Surrogate-model predictions

At the ML-predicted r2SCAN+rVV10 level, cubic YZn(100) grown on tetragonal Nb4N5(001) shows a work of separation (WoS) of 3.36 J m⁻².